Compound & Theory & Remark & Estimated Tauc-plot optical bandgap [eV] \\
\hline
a-Te₆₁Ga₂₂Ag₁₇ & ML-r2SCAN with HSE06's shift & a learned potential made the glass; this method failed a lab check & 0.59 \\
amorphous Al₂O₃-doped P₂O₅ (15 mol% Al₂O₃) & ML-r2SCAN with HSE06's shift & a learned potential made the glass; this method failed a lab check & 7.52 \\
a-Ta₂O₅-PbO-GeO₂-TiO₂ (43.2 mol% PbO, 7.2 mol% GeO₂ and 5.8 mol% TiO₂, balance Ta₂O₅) & ML-r2SCAN with HSE06's shift & a learned potential made the glass; this method failed a lab check & 4.22 \\
a-Ta₂O₅-Al₂O₃-TiO₂ (18.9 mol% Al₂O₃ and 11.3 mol% TiO₂, balance Ta₂O₅) & ML-r2SCAN with HSE06's shift & a learned potential made the glass; this method failed a lab check & 4.63 \\